Zr$_{6}$C$_{2}$N (C2/m)
functional: ML-r2SCAN
volume: 16.9 Å³ per atom